Estimates only: a machine-learned model predicted what each named method would give, and no value below is a calculation or measurement. Some random noise has been added.

Our estimated HSE estimate of the binding energy (positive if they attract) (between neutral defects) for the Fᵢ–Ba_Y complex in cubic Y₂O₃ (Ia3̄) is about 0.4 eV.
With the estimated HSE functional, the binding energy (positive if they attract) (between neutral defects) for Hf on Ga's site next to Zr on Ga's site in zinc-blende GaAs (F-43m) works out to 0.4 eV.
For the vacancy-tungsten pair (Vac_Ga–W_i) in GaSb, estimated HSE gives the pairing energy (neutral defects, > 0 is attractive) as 2.4 eV.
We report the estimated HSE binding energy (positive if they attract) (between neutral defects) for a pair made of oxygen-site fluorine and oxygen-site silicon in rhombohedral AlLaO3 as 2.5 eV.
Method: estimated HSE; property: association energy for neutral pair from neutral constituents (positive means attraction); structure: the (Cr_i–Bi_Hf) defect complex in HfO2 (Pca21, no. 29); value: 1.6 eV.
In this work, the binding energy (positive if they attract) (between neutral defects) for Br at the As position adjacent to Bi at the As position in CuAu-type In$_{0.5}$Ga$_{0.5}$As (compositionally ordered alloy) at the estimated HSE level is 0.3 eV.
For a system consisting of the complex formed by calcium incorporated on the gallium sublattice and chlorine incorporated on the arsenic sublattice in CuAu-I ordered In0.5Ga0.5As (alloy with ordered site occupancy), the estimated HSE pair binding energy (neutral pair from neutral constituents, energy cost of separating the pair) is about 1.7 eV.
The estimated HSE functional places the binding energy (positive if they attract) (between neutral defects) for the vacancy–Y complex (VIn–YIn) in zinc-blende InP (F-43m, no. 216) at 0.00 eV.
If estimated HSE is used for the nearest-neighbour configuration of a single Au atom replacing Te and one Ni atom adsorbed on the sheet in single-layer MoTe2, the resulting binding energy (cost of moving the two defects far apart, all species neutral) is 0.11 eV.
Within estimated HSE, the pairing energy (positive means attraction) for neutral pair from neutral constituents for a sulfur dopant on a phosphorus site complexed with an antimony dopant on an indium site (S_{P}–Sb_{In}) in indium monophosphide comes to 1.2 eV.
Modelling the 1NN complex of C on the Mo sublattice with the P-on-Te substitution in single-layer MoTe2 with estimated HSE, one finds that the pair stabilization energy (energy saved by combining two neutral defects into a neutral complex) is 1.20 eV.
The estimated HSE association energy (isolated defects minus complex) for neutral defects for Ru on Sn's site next to Zr on Sn's site in alpha-SnO (P4/nmm) is 0.9 eV.
Estimated HSE | a beryllium-for-zinc substitution adjacent to a vanadium-for-zinc substitution in ZnTe (zinc telluride) | binding energy of the complex (energy cost of separating the pair) for neutral defects | about 0.8 eV
The table lists the estimated HSE pairing energy for neutral pair from neutral constituents (energy cost of separating the pair) for a defect pair of a titanium-site vacancy and an yttrium atom occupying a titanium lattice site in tetragonal SrTiO3 as about -1.85 eV.
